In place of calculations or measurements, all entries below give a machine-learned model's estimate of what the named method would yield. Some random noise has been added.

Our estimated HSE06 estimate of the defect-defect binding energy for zinc-blende AlAs containing Ga substituting for Al and Au at an interstitial site as nearest neighbours (remark: all defects neutral) is 0.67 eV.
For the N-on-C substitution and substitutional Ag on the Si site on neighbouring sites in 3C-SiC (remark: all defects neutral), the pair binding energy at the estimated HSE06 level of theory is 2.4 eV.
For an interstitial Sc atom immediately neighbouring H occupying one Se site in bulk 2H-WSe2 (remark: all defects neutral), estimated HSE06 gives the defect-pair binding energy as 2.1 eV.
System: the 1NN complex of Mo on the Cd sublattice with a single Zn interstitial in CdTe (F-43m); functional: estimated HSE06; defect binding energy (pair and separate parts all uncharged, positive means bound): about 0.90 eV.
Question: For the Na_i defect paired with C at an interstitial site at nearest-neighbour distance in In2O3, what is the pair binding strength (energy by which the neutral pair lies below its separate neutral constituents) in estimated HSE06? Answer: 0.17 eV.
Here the defect binding energy (pair and separate parts all uncharged, positive means bound) for the nearest-neighbour configuration of interstitial C and the vanadium interstitial in SiC (F-43m) is given by estimated HSE06 as about 2.1 eV.
For Br at a site normally held by As adjacent to Mg at a site normally held by Ga in zinc-blende GaAs, the neutral-state binding energy expected from estimated HSE06 is about 2.28 eV.
Estimated binding energy (drop in energy from two distant neutral defects to one neutral pair) for an extra Ru atom between lattice sites and B at an interstitial site on neighbouring sites in bulk 2H-WS2 (estimated HSE06): 1.4 eV.
For the pair binding energy (neutral charge states, negative if unbound) for an extra F atom on the monolayer and the Si_W substitutional defect on neighbouring sites in monolayer WS2, the estimated HSE06 value is 2.0 eV.
This section concerns a defect pair in ZnTe with interstitial Cr next to Ru substituting for Zn, whose neutral binding energy (referenced to the two isolated neutral defects, positive if pairing is favoured) in estimated HSE06 is 2.7 eV.
In the estimated HSE06 description of La substituting for Al with substitutional Hf on the Al site as its nearest neighbour in AlAs, the association energy (energy released on pairing, with all species neutral) is 0.8 eV.
